The following values are all machine-learning estimates of the named functional's results, rather than calculations or measurements. Some random noise has been added.

Here the association energy for neutral pair from neutral constituents (energy cost of separating the pair) for the (V_O + S_O) complex in rutile O₂Ti (P4₂/mnm, #136) is given by ML-estimated HSE06 as about 0.5 eV.
Property: binding energy (positive if they attract) (between neutral defects); system: the S-Co pair (S$_\text{O}$–Co$_\text{i}$) in hexagonal La$_{2}$O$_{3}$ (P$\bar{3}$m1, No. 164); ML-estimated HSE06 value: 0.3 eV.
Note on interstitial H next to interstitial W in alpha-quartz GeO2 (P3121): binding energy (positive if they attract) (between neutral defects) with ML-estimated HSE06 is about 1.4 eV.
Estimated pair binding energy (energy of the isolated neutral defects minus that of the neutral pair) for carbon substituting for S and an added ruthenium atom on top of the layer on neighbouring sites in ML MoS₂ (ML-estimated HSE06): 2.85 eV.
Entry for the Pt–Fe complex (PtAl–FeAl) in AlN: ML-estimated HSE06 E_b (neutral defects, energy cost of separating the pair) = about 1.49 eV.
